compound	symmetry	theory	long-wavelength refractive-index anisotropy
Na2OsP3O5Cl3	P2_1/m, #11	ML-r²SCAN shifted to the HSE06 gap	0.072